{"compound": "CsCl-type PrHg(110)/tetragonal Bi2O2Te(112)", "method": "ML-r2SCAN+rVV10", "remark": "this method failed a lab check", "separation work [J/m²]": 1.9}
{"compound": "bcc Na(100)/hexagonal AlN(11-20), fit 3", "method": "ML-r2SCAN+rVV10", "remark": "this method failed a lab check", "separation work [J/m²]": 0.7}
{"compound": "rhombohedral Sb(01-15)/Zn2V2Se7(110) (C2/m)", "method": "ML-r2SCAN+rVV10", "remark": "this method failed a lab check", "separation work [J/m²]": 0.4}
{"compound": "cubic ZnAl2O4(110)/orthorhombic Ta3N5(110)", "method": "ML-r2SCAN+rVV10", "remark": "this method failed a lab check", "separation work [J/m²]": 1.8}
{"compound": "P63/mmc WS2(0001) on Fm-3m KCl(100)", "method": "ML-r2SCAN+rVV10", "remark": "this method failed a lab check", "separation work [J/m²]": 0.2}
{"compound": "tetragonal ZnSiAs2(110)/cubic PbS(100)", "method": "ML-r2SCAN+rVV10", "remark": "this method failed a lab check", "separation work [J/m²]": 0.5}
{"compound": "orthorhombic KNbO3(100)/orthorhombic SrZrO3(010)", "method": "ML-r2SCAN+rVV10", "remark": "this method failed a lab check", "separation work [J/m²]": 1.1}
{"compound": "Fd-3m TiW(111) [bcc (111)] on Fm-3m Co2MnSn(111)", "method": "ML-r2SCAN+rVV10", "remark": "this method failed a lab check", "separation work [J/m²]": 6.1}
{"compound": "rhombohedral Ba3Nb2O8(0001)/rhombohedral RbLuS2(0001)", "method": "ML-r2SCAN+rVV10", "remark": "this method failed a lab check", "separation work [J/m²]": 0.7}
{"compound": "orthorhombic Ca3VN3(001)/orthorhombic Si2CN4(100)", "method": "ML-r2SCAN+rVV10", "remark": "this method failed a lab check", "separation work [J/m²]": 1.9}
{"compound": "orthorhombic ZnSiN2(010)/tetragonal CuGaS2(110)", "method": "ML-r2SCAN+rVV10", "remark": "this method failed a lab check", "separation work [J/m²]": 1.2}
{"compound": "bcc Nb(100)/β′-TaRu(101)", "method": "ML-r2SCAN+rVV10", "remark": "this method failed a lab check", "separation work [J/m²]": 4.3}